Surrogate-model predictions

Sr3GaN3(0001)/MgGeO3(11-1) stack / ML-estimated r2SCAN+rVV10 / W_sep 1.74 J m⁻²
Pt(001) bonded to MoB(110) (α-MoB type) / ML-estimated r2SCAN+rVV10 (remark: this method has passed no lab check, and failed one on pairs that react) / W_sep 4.54 J m⁻²
PrHg(110)/CuGaS2(103) stack / ML-estimated r2SCAN+rVV10 (remark: this method failed a lab check: work of separation) / W_sep 1.98 J m⁻²
RuTe2(110)/BaF2(110) stack / ML-estimated r2SCAN+rVV10 / W_sep 0.45 J m⁻²
I41/amd Mo2N(001) on Pm-3m CsPbBr3(100) / ML-estimated r2SCAN+rVV10 (remark: this method failed a lab check: work of separation) / W_sep 1.04 J m⁻²
CuAl2(101)/MgWO4(010) stack / ML-estimated r2SCAN+rVV10 (remark: this method failed a lab check: work of separation) / W_sep 0.75 J m⁻²
CoAl(110) bonded to IrO2(101) (rutile type) / ML-estimated r2SCAN+rVV10 (remark: this method has passed no lab check, and failed one on pairs that react) / W_sep 3.57 J m⁻²
Na2Te(111)/Th3N4(0001) stack / ML-estimated r2SCAN+rVV10 / W_sep 0.39 J m⁻²